Estimated by a model fitted to DFT

formula; theory; remark; work of separation W_sep [J/m2]
iron platinum (001) (P4/mmm) on a lutetium titanate (100) (Fd-3m) substrate; ML-estimated r2SCAN+rVV10; this method failed a lab check: work of separation; 1.66
mercury polonide (100) (Fm-3m) on a niobium (100) (Im-3m) substrate; ML-estimated r2SCAN+rVV10; -; 2.78
titanium (10-11) (P63/mmc) on a tantalum diarsenide (10-1) (C2/m) substrate; ML-estimated r2SCAN+rVV10; -; 4
copper (110) (Fm-3m) on a lanthanum fluoride selenide (0001) (P63/mmc) substrate; ML-estimated r2SCAN+rVV10; this method failed a lab check: work of separation; 1.02
MgAs4 (100) (P41212) on a lanthanum disilicate (001) (P21/c) substrate; ML-estimated r2SCAN+rVV10; -; 1.19
mercuric fluoride (111) (Fm-3m) on an Al5C3N (0001) (P63/mmc) substrate; ML-estimated r2SCAN+rVV10; -; 1.97
I4/mcm Zr2Ni(101) on Pm-3n Nb3Au(100); ML-estimated r2SCAN+rVV10; -; 3.97
platinum silicide (011) (Pnma) on a barium metasilicate (001) (P212121) substrate; ML-estimated r2SCAN+rVV10; this method failed a lab check: work of separation; 1.45
P63/mmc Mg(10-11) on Pnma SrV2O6(001); ML-estimated r2SCAN+rVV10; this method failed a lab check: work of separation; 1.59
ytterbium disilicide (11-20) (P6/mmm) on a platinum manganese (110) (P4/mmm) substrate; ML-estimated r2SCAN+rVV10; -; 2.79
rhodium (111) (Fm-3m) on a Pt3Si (11-1) (C2/m) substrate; ML-estimated r2SCAN+rVV10; -; 4.27
zinc aluminum telluride (100) (I-4) on a magnesium phosphide (100) (Ia-3) substrate; ML-estimated r2SCAN+rVV10; -; 1.26
molybdenum monocarbide (10-10) (P-6m2) on a V3B4 (110) (Immm) substrate; ML-estimated r2SCAN+rVV10; -; 4.69
P63/mmc Co(10-11) on Fm-3m LaSb(100); ML-estimated r2SCAN+rVV10; -; 2.18
LaRu2 (110) (Fd-3m) on a gadolinium aluminate (001) (Pnma) substrate; ML-estimated r2SCAN+rVV10; this method failed a lab check: work of separation; 2.01
iridium oxide (110) (P42/mnm) on a potassium bismuthide (10-11) (P63/mmc) substrate; ML-estimated r2SCAN+rVV10; this method failed a lab check: work of separation; 1.33
rhenium (0001) (P63/mmc) on a barium hexafluorogermanate (11-20) (R-3m) substrate; ML-estimated r2SCAN+rVV10; this method failed a lab check: work of separation; 0.58
zirconium silicon sulfide (001) (P4/nmm) on a dimolybdenum carbide (111) (Pbcn) substrate; ML-estimated r2SCAN+rVV10; -; 2.14
Im-3m W(110) on R-3m KHoS2(10-14); ML-estimated r2SCAN+rVV10; this method failed a lab check: work of separation; 1.61
cesium lead fluoride (100) (Pm-3m) on a platinum(II) sulfide (101) (P42/mmc) substrate; ML-estimated r2SCAN+rVV10; -; 0.93
niobium nitride (10-11) (P-6m2) on a V2MoO8 (010) (Cmm2) substrate; ML-estimated r2SCAN+rVV10; this method failed a lab check: work of separation; 4.15
zinc silicon nitride (010) (Pna21) on a scandium nitride (100) (Fm-3m) substrate; ML-estimated r2SCAN+rVV10; -; 1.27
nickel antimonide (10-11) (P63/mmc) on a rhenium (0001) (P63/mmc) substrate; ML-estimated r2SCAN+rVV10; -; 3.2
Im-3m Ta(100) on P-3m1 SiTe2(01-11); ML-estimated r2SCAN+rVV10; -; 3.68
Fdd2 Ba3P4(010) on Pnma GeSe(100); ML-estimated r2SCAN+rVV10; -; 0.57
aluminum (111) (Fm-3m) on a V6Si5 (010) (Ibam) substrate; ML-estimated r2SCAN+rVV10; -; 3.07
P4/mmm FePt(001) on Im-3m Ta(110); ML-estimated r2SCAN+rVV10; -; 6.02
P21/m TiS3(001) on F-43m ZrCoBi(100); ML-estimated r2SCAN+rVV10; -; 1.36
PrPt2 (100) (Fd-3m) on a lithium hydride (100) (Fm-3m) substrate; ML-estimated r2SCAN+rVV10; this method failed a lab check: work of separation; 1.44
calcium (110) (Fm-3m) on a lanthanum dihydride (111) (Fm-3m) substrate; ML-estimated r2SCAN+rVV10; -; 0.81
I-42m Zr3GeO8(001) on Pnma NdBO3(101); ML-estimated r2SCAN+rVV10; -; 1.48
YMg (110) (Pm-3m) on an InGaN2 (100) (Pmc21) [wurtzite (11-20)] substrate; ML-estimated r2SCAN+rVV10; this method failed a lab check: work of separation; 2.63